Output of a DFT surrogate for possibly hypothetical materials (not calculations):

- Li$_5$La$_3$BiSbS$_{10}$ (Pmn2$_1$): ML-r2SCAN (remark: without LO-TO splitting) maximum zone-center phonon frequency (no LO-TO splitting) 382 1/cm
- Sc3Be2Ge3 (Cmcm): ML-r2SCAN (remark: without LO-TO splitting) maximum zone-center phonon frequency (no LO-TO splitting) 541 1/cm